formula  space group  system  method  remark  result
BaCa2As2  #164  Ca self-interstitial  ML-r²SCAN+rVV10 with HSE06 band edges  further charges may be stable  trap level Et − Ev (+/0) 2.06 eV
ZnO(000-1) with a NbGe2 overlayer  -  -  ML-r²SCAN with HSE06 band edges  this method failed a lab check  n-type Schottky barrier 0.21 eV
Pt3Ge2(100) (Pnma)/BiVO4(010) (C2/c)  -  -  ML-r²SCAN+rVV10 with HSE06 band edges  this method failed a lab check  n-type Schottky barrier 0.49 eV
Sr10Pr3Mo2Ru4N18  C2/m  -  ML-r²SCAN  -  shear modulus of elasticity 50 GPa
Rh2P(100) (Fm-3m) grown on NaN3(11-20) (R-3m)  -  -  ML-r²SCAN+rVV10  this method failed a lab check  work of separation 0.91 J m-2
CaLaFeVO6  #7  -  ML-r²SCAN+U, with HSE06's ε∞  -  total (electronic + ionic) dielectric constant 42.1
CuAu8Ge  #162  -  ML-GGA-PBEsol  -  shear modulus of elasticity 18.5 GPa
a-Si0.58Y0.23Sr0.19O1.362N0.222  -  -  ML-HSE  a learned potential made the glass  estimated electronic gap counting tail states 4.73 eV
Ag3MnF8  #21  -  ML-r²SCAN  -  plasma energy ħω_p 0.72 eV
Zr2In3CN2  #31  -  ML-r²SCAN  -  bulk modulus 98 GPa
Y2CuTiO6  #14  temp. 300 K  ML-r²SCAN+U  -  κ_lat without phonon-isotope scattering 4.1 W/m·K
SiO2  #15  S-on-O substitution, at the chemical potential limit most favorable to the defect  ML-r²SCAN with HSE06 band edges  further charges may be stable  formation energy (EF = Eg/2) 1.04 eV
Ce6Si4S17  #2  -  ML-r²SCAN  -  average linear thermal expansivity at T = 300 K 11.1 10⁻⁶/K
Fm-3m CdF2(111) on Fm-3m Rb2TeCl6(111)  -  -  ML-r²SCAN+rVV10 with HSE06 band edges  -  band offset VBM(film) − VBM(substrate) -2.58 eV
ordered In0.5Al0.5AsSe4  #16  -  ML-HSE  -  estimated Eg 2.19 eV
single-layer Bi2Te3/As(01-12)  -  -  ML-r²SCAN+rVV10 with HSE06 band edges  this method failed a lab check  n-type Schottky barrier -0.53 eV
single-layer antimonene/ZrSiS  -  -  ML-r²SCAN+rVV10 with HSE06 band edges  this method failed a lab check  n-type Schottky barrier 1.28 eV
P-6m2 WN(10-10) on P4/nmm ThOTe(001), fit 2  -  -  ML-r²SCAN+rVV10 with HSE06 band edges  this method failed a lab check  n-type Schottky barrier 0.23 eV
a-(HfO2)0.726(Al2O3)0.089(TiO2)0.156(Sc2O3)0.028  -  -  ML-r²SCAN+rVV10  a learned potential made the glass  tensile modulus 148 GPa
ordered Rb0.75K0.25F  #65  -  ML-r²SCAN  -  effective mass of holes 3.9 m_e
ScInBr2Cl2F2  #8  -  an ML model of an optimally tuned hybrid with spin-orbit coupling  -  estimated Eg 5.66 eV
IrCr3  #139  -  ML-r²SCAN  -  shear modulus of elasticity 104 GPa
Y(0001)/Ti5Si3(10−10) interface  -  -  ML-r²SCAN+rVV10  this method failed a lab check  work of separation 3.01 J m-2
RaHfO3  #15  C-on-O substitution, at the chemical potential limit most favorable to the defect  ML-r²SCAN with HSE06 band edges  further charges may be stable  formation energy (EF = Eg/2) 3.38 eV